Machine-learning estimates, not calculations

Al-ended Ti3AlC2(0001)–Rh(001) interface; surrogate r2SCAN+rVV10 (remark: this method has passed no lab check, and failed one on pairs that react); work of separation 5.59 J m-2
tetragonal CoGa3(100)/monoclinic Ni5Ge3(100); surrogate r2SCAN+rVV10; work of separation 3.36 J m-2
Pnma CaSnO3(010) on Pnma LaScO3(100); surrogate r2SCAN+rVV10; work of separation 1.46 J m-2
Pa-3 PdAs2(100) on Fdd2 Sr3P4(100); surrogate r2SCAN+rVV10 (remark: this method failed a lab check: work of separation); work of separation 1.33 J m-2
orthorhombic Ca2Al2O5(110)/cubic KF(100); surrogate r2SCAN+rVV10; work of separation 0.86 J m-2
cubic ErSb(100)/rhombohedral BaTiF6(11-20); surrogate r2SCAN+rVV10 (remark: this method failed a lab check: work of separation); work of separation 0.57 J m-2
hexagonal Mo2GaC(0001)/cubic ThN(111); surrogate r2SCAN+rVV10; work of separation 3.67 J m-2
monoclinic HfSe3(001)/tetragonal Ba3SiO5(110); surrogate r2SCAN+rVV10; work of separation 0.44 J m-2